{"compound": "orthorhombic Cu4LaSr", "space_group": "Immm", "method": "ML-r²SCAN", "ħω_p (intraband, unscreened) [eV]": 4.41}